Estimated by a model fitted to DFT

* zinc-blende SiGe, Se_Si substitutional defect directly beside one Mg atom in place of a host Si atom, an ordered alloy: ML-predicted HSE06 binding energy for E_F pinned at mid-gap 1.16 eV
* c-BN, Cu on B's site next to In on B's site: estimated HSE06 (remark: shallow levels aren't counted) -1/-2 ionization level above the VBM 3.33 eV
* zinc-blende CdTe, interstitial Na atom next to C on the Te sublattice: estimated HSE06 (remark: shallow levels aren't counted) distance of the +1/-1 level below the conduction band 1.3 eV
* bixbyite In2O3, nearest-neighbour pair of Si substituting for In and the Si_O substitutional defect: surrogate HSE06 (remark: shallow levels aren't counted) position of the +7/+5 level above the VBM 0.88 eV
* beta-Ga2O3 (space group C2/m), substitutional C on the O sublattice next to substitutional Lu on the Ga sublattice: surrogate HSE06 binding energy (positive if they attract) (C_O(+2) + Lu_Ga(0) → C_O–Lu_Ga(+2)) -0.13 eV
* hexagonal La2O3, V_La-Li_i pair: ML-predicted HSE06 (remark: shallow levels aren't counted) ε(0/-2) referenced to the valence band edge 1.41 eV
* monoclinic HfO2 (space group P21/c), Te_O substitution beside F at an O site: ML-HSE06 (remark: shallow levels aren't counted) transition level above valence band (+3/+1) 1.79 eV
* wurtzite GaN, C at a site normally held by N with Ti at a site normally held by Ga as its nearest neighbour: estimated HSE06 complex binding energy with E_F at mid-gap 0.75 eV
* 4H-SiC (space group P63mc), vacancy of Si next to interstitial Cu: ML-HSE06 binding energy with pair and constituents neutral 4.42 eV
* bixbyite Sc2O3, N_O-Na_Sc complex: surrogate HSE06 (remark: shallow levels aren't counted) 0/-1 ionization level above the VBM 2.57 eV
* Hf0.5Zr0.5O2 in hafnia's polar orthorhombic form, with Hf and Zr in alternate (001) planes, nearest-neighbour pair of F at a site normally held by O and an extra C atom between lattice sites: surrogate HSE06 pair binding energy (F_O(+1) + C_i(-2) → F_O–C_i(-1)) 0.74 eV
* β-Si3N4, Mg substituting for Si in the first coordination shell of the In-on-Si substitution: ML-predicted HSE06 charge-neutral pair binding energy 0.72 eV